Predictions of a model fitted to DFT for materials that may not exist (not simulated directly):

ML-DFT (r2SCAN) gives Co–Si–P glass (51 at.% Co, 27 at.% Si and 22 at.% P) (remark: a learned potential made the glass) a formation energy per atom of -0.3 eV per atom. ML-DFT (r2SCAN) predicts that Rb4KNaLa2F12 [R-3m] has a static dielectric constant κ of 8. ML-r2SCAN+rVV10 with HSE06 band edges gives Fd-3m La2Zr2O7(110) on P63mc BeO(10-10) a valence band offset (La2Zr2O7 relative to BeO) of 0.8 eV. ML-r2SCANh predicts that TiBa2SiP4 [I-42d] has a static dielectric constant κ of 17. ML-HSE06 + spin-orbit coupling gives InAsP (P fraction 0.5)/Al0.5625Ga0.4375As0.4375Sb0.5625, strained to GaSb (110) (remark: this method failed a lab check) a valence band offset (InAs0.5P0.5 relative to Al0.5625Ga0.4375As0.4375Sb0.5625) of -0.4 eV. ML-r2SCAN+rVV10 predicts that AlAgI4 [Cm] has an effective hole mass of 1.5 m_e. ML-DFT (r2SCAN) predicts that an YPd3/4H-SiC(0001) stack has an interfacial energy of 1.3 J m⁻². ML-DFT (r2SCAN) predicts that MgI2O6 [C2/c] (at 300 K) has a monoisotopic lattice thermal conductivity of 2.7 W/m-K. ML-DFT (r2SCAN) predicts that Co4Al12MnGe5 [Cm] has an E_f of -0.2 eV per atom. ML-r2SCAN+rVV10 gives the (001) surface of NbGeSb [P4/nmm] a work function of 5.0 eV. ML-DFT (r2SCAN) gives Sc6Y6Te5P2S5 [C2/m] an electron-phonon resistivity at 300 K of 59 μΩ·cm. ML-DFT (r2SCAN) gives a dilute Sb solute in Pd [P63/mmc] a ΔH_sol (elemental solute reference) of -1.6 eV. ML-r2SCAN+rVV10 gives Cs3Rb6AgSn3Au2 [P21/m] an E_f of -0.3 eV per atom. ML-DFT (r2SCAN) gives a (110)-oriented RuAl3O6 surface [P2] an ionization potential (IP) of 5.1 eV. ML-r2SCAN+rVV10 with HSE06 band edges predicts that bcc chromium(100) on top of monoclinic gallium(III) sulfide (010) (remark: this method failed a lab check) has a barrier height Φ_Bn of 1.3 eV. ML-r2SCAN+U predicts that the (11-20) surface of FeCrO3 [R-3] (from the bulk band edges) has an ionization potential (IP) of 6.4 eV.